## a-Si0.78Y0.14La0.08O1.519N0.247
an ML model of a learned potential results
ρ_mass: 3.14 g/cm³

## RhGe on Ge(111)
ML-r²SCAN results
interfacial energy γ: 0.80 J m-2

## ScMg2CuS4 (I-42m, #121)
ML-r²SCAN results
remark: without LO-TO splitting
ω_max(Γ): 377 cm-1

## (101)-oriented Au2Ba2O5 surface (Pnma, #62)
ML-r²SCAN results
specific surface energy: 0.62 J m-2